Approximate values: calculated results with some random noise added.

When a complex of indium at the hafnium position and aluminum at the hafnium position in monoclinic HfO<sub>2</sub> (remark: the host may rearrange around Al_Hf–In_Hf(0)) is treated with approximate HSE06, the E<sub>bind</sub> (neutral defects, isolated defects minus complex) is 1.94 eV.
[approximate HSE06] The partition energy ΔE<sub>part</sub> (Si<sub>0.75</sub>Ge<sub>0.25</sub> − Si) for substitutional Zn on Ge or Si sites at the Si<sub>0.75</sub>Ge<sub>0.25</sub>/Si(110) interface (impurity sheet density 1.19×10¹⁴ cm⁻²) (remark: the alloy is an ordered stand-in) is about -0.4 eV.
In the approximate r2SCAN (VASP, relaxed) description of As substituting for Si on the film side of the interface between Si and amorphous Ti<sub>0.50</sub>Si<sub>0.50</sub> (sample 8, site 13, coordinated by 6 Ti and 1 Si), the segregation energy relative to the bulk is -1.05 eV.
The table lists the approximate HSE06 interfacial segregation energy relative to bulk Si<sub>0.75</sub>Ge<sub>0.25</sub> for substitutional Mg on Ge or Si sites at the Si<sub>0.75</sub>Ge<sub>0.25</sub>/Si(110) interface (impurity sheet density 1.19×10¹⁴ cm⁻²) (remark: another sort of site lies lower; the alloy is an ordered stand-in) as 0.1 eV.
Approximate r2SCAN | Nb migration by the vacancy mechanism in Ru (P63/mmc, hcp, on Ru's site, paired with a vacancy of Ru) | E<sub>b</sub>(sol–vac) (attraction positive) | 0.3 eV
The approximate r2SCAN with HSE06 band edges functional places the p-type barrier height for the TiSi<sub>2</sub>/AlGaN<sub>2</sub>(000-1) interface (remark: this method failed its lab check) at about 2.8 eV.
Entry for a complex of a missing oxygen atom and lanthanum at the hafnium position in zircon-type HfSiO<sub>4</sub>: approximate r2SCAN E<sub>bind</sub> (La<sub>Hf</sub><sup>1-</sup> + v<sub>O</sub><sup>2+</sup> -> (La<sub>Hf</sub>-v<sub>O</sub>)<sup>1+</sup>, isolated defects minus complex) = about 1.5 eV.
In this work, the valence band offset of the bottom layer with respect to the top layer for a Mo<sub>0.5</sub>W<sub>0.5</sub>S<sub>2</sub>/HfSSe van der Waals heterostructure (remark: this method failed a lab check: barrier for holes) at the approximate r2SCAN+rVV10 with HSE06 band edges level is -0.4 eV.
Note on Rh with In in solid solution (500 K): free energy of grain boundary segregation with approximate r2SCAN is about -0.4 eV.
The value we adopt for the approximate r2SCAN diffusional activation energy of migration of the Si<sub>Ta</sub>–v<sub>Ta</sub> pair in bcc Ta is 3.70 eV.
Approximate PBE0 puts the E<sub>bind</sub> (F<sub>O</sub><sup>1+</sup> + N<sub>O</sub><sup>2+</sup> -> (F<sub>O</sub>-N<sub>O</sub>)<sup>3+</sup>, isolated defects minus complex) for F on O's site next to N on O's site in monoclinic HfO2 (P21/c) at about -0.66 eV.
If you need the metastable donor level (1+/0) below E<sub>c</sub> for a complex of silicon at the germanium position and nitrogen at the oxygen position in rutile GeO<sub>2</sub> (P4<sub>2</sub>/mnm, #136), approximate HSE06 gives 3.32 eV.
[approximate r2SCAN] The highest transition state energy for dopant hopping for migration of the S<sub>O</sub>–v<sub>O</sub> pair in ZnO (q = +2) is 1.32 eV.
